Estimated by a model fitted to DFT

HfO2 (space group Pca21), first-neighbour pair formed by Re substituting for Hf and the Sr_Hf substitutional defect / ML-estimated HSE06 / binding energy of the pair in charge state +2 0.86 eV
4H-SiC, Ge_C substitutional defect in the first coordination shell of a single H interstitial / ML-HSE06 / binding energy evaluated at the conduction band's bottom 0.16 eV